# Output of a DFT surrogate (not first-principles results)

| Formula | Method | Remark | ΔEc (second layer relative to the first layer) [eV] |
|---|---|---|---|
| In0.0625Ga0.9375As0.625P0.375/In0.375Ga0.625As0.625P0.375 on InP(001) | ML-HSE06 + SOC | this method failed a lab check | -0.14 |
| In0.125Al0.5625Ga0.3125N/InxAl1−xN (x = 0.375) interface (substrate: Al0.625Ga0.375N(0001)) | ML-HSE06 + SOC | this method failed a lab check | -0.69 |
| InP/Al0.5625Ga0.4375As0.4375Sb0.5625 on InP(110) | ML-HSE06 + SOC | this method failed a lab check | 0.67 |
| In0.25Ga0.75As/In0.4375Al0.3125Ga0.25P on GaAs(001) | ML-HSE06 + SOC | this method failed a lab check | 0.46 |
| Al0.6875Ga0.3125P/In0.25Ga0.75P on GaP(001) | ML-HSE06 + SOC | this method failed a lab check | 0.33 |
| GaSb/InxAl1−xAs (x = 0.8125) interface (substrate: InAs(001)) | ML-HSE06 + SOC | this method failed a lab check | -0.68 |
| Hg0.5625Mg0.4375S0.75Te0.25/In0.6875Al0.3125As on InP(001) | ML-HSE06 + SOC | this method failed a lab check | 0.35 |
| GaSb/In0.625Al0.375As0.125Sb0.875 interface (substrate: GaSb(001)) | ML-HSE06 + SOC | this method failed a lab check | 0.11 |
| ZnxCd1−xS (x = 0.3125)/CdS interface (substrate: In0.375Al0.625As(001)) | ML-HSE06 + SOC | this method failed a lab check | -0.24 |
| Si1−xGex (x = 0.15625)/Si1−xGex (x = 0.46875) interface (substrate: Ge(001)) | ML-HSE06 + SOC | this method failed a lab check | 0.28 |
| AlxGa1−xAs (x = 0.4375)/Si1−xGex (x = 0.875) interface (substrate: Si0.6875Ge0.3125(001)) | ML-HSE06 + SOC | this method failed a lab check | -0.12 |
| In0.5Al0.125Ga0.375As0.6875P0.3125/Al0.4375Ga0.5625As on In0.375Ga0.625As(001) | ML-HSE06 + SOC | this method failed a lab check | 0.41 |
| GaSb/InxAl1−xAs (x = 0.9375) interface (substrate: GaAs(001)) | ML-HSE06 + SOC | this method failed a lab check | -0.64 |
| In0.9375Al0.0625P/Al0.875Ga0.125As on InP(001) | ML-HSE06 + SOC | this method failed a lab check | 0.29 |
| In0.25Al0.0625Ga0.6875Sb/InAs on InAs0.75Sb0.25(001) | ML-HSE06 + SOC | this method failed a lab check | -0.81 |
| InxAl1−xAs (x = 0.3125)/ZnxMg1−xSe (x = 0.375) interface (substrate: InP(001)) | ML-HSE06 + SOC | this method failed a lab check | -0.05 |
| Al0.375Ga0.625As0.875P0.125/In0.3125Ga0.6875As0.3125P0.6875 on GaAs(110) | ML-HSE06 + SOC | this method failed a lab check | -0.26 |
| Si0.5Ge0.5/Ge on Si0.59375Ge0.40625(001) | ML-HSE06 + SOC | this method failed a lab check | 0.22 |
| CdSe/GaSb interface (substrate: GaSb(001)) | ML-HSE06 + SOC | this method failed a lab check | 0.64 |
| GaAs0.125P0.5625Sb0.3125/In0.1875Ga0.8125As0.1875P0.8125 interface (substrate: GaAs(001)) | ML-HSE06 + SOC | this method failed a lab check | -0.11 |
| AlxGa1−xAs (x = 0.75)/Hg0.25Zn0.1875Mg0.5625S interface (substrate: GaAs(001)) | ML-HSE06 + SOC | this method failed a lab check | -0.62 |
| InxAl1−xP (x = 0.5)/Si1−xGex (x = 0.3125) interface (substrate: GaAs(110)) | ML-HSE06 + SOC | this method failed a lab check | -0.32 |
| InP/In0.3125Al0.3125Ga0.375As0.125P0.875 interface (substrate: GaAs(001)) | ML-HSE06 + SOC | this method failed a lab check | 0.39 |
| In0.5Ga0.5As0.9375Sb0.0625/In0.8125Ga0.1875As0.6875P0.3125 interface (substrate: InAs0.0625P0.9375(001)) | ML-HSE06 + SOC | this method failed a lab check | 0.02 |
| ZnxMg1−xS (x = 0.0625)/InxGa1−xP (x = 0.3125) interface (substrate: In0.25Ga0.75As(001)) | ML-HSE06 + SOC | this method failed a lab check | -0.45 |
| InxAl1−xAs (x = 0.3125)/InxAl1−xP (x = 0.3125) interface (substrate: GaAs(001)) | ML-HSE06 + SOC | this method failed a lab check | -0.24 |
| In0.375Al0.3125Ga0.3125As/Zn0.625Cd0.375Se on InP(001) | ML-HSE06 + SOC | this method failed a lab check | -0.04 |
| MgS0.3125Te0.6875/AlSb on InAs(110) | ML-HSE06 + SOC | this method failed a lab check | 0.03 |
| AlxGa1−xAs (x = 0.5)/InxGa1−xP (x = 0.0625) interface (substrate: Al0.125Ga0.875P(110)) | ML-HSE06 + SOC | this method failed a lab check | 0.38 |
| In0.5625Ga0.4375As0.0625P0.9375/Al0.375Ga0.625As on In0.0625Ga0.9375P(001) | ML-HSE06 + SOC | this method failed a lab check | 0.10 |
| InxGa1−xAs (x = 0.375)/GaAs1−xSbx (x = 0.5) interface (substrate: InP(001)) | ML-HSE06 + SOC | this method failed a lab check | 0.46 |
| In0.875Al0.125As0.0625P0.9375/In0.25Al0.75As0.5Sb0.5 interface (substrate: InP(001)) | ML-HSE06 + SOC | this method failed a lab check | 0.56 |